Estimated by a model fitted to DFT

formula  method  work of separation [J/m²]
Pmmn Ag3Sn(100) on I41/amd MoB(001)  ML-estimated r2SCAN+rVV10  2.31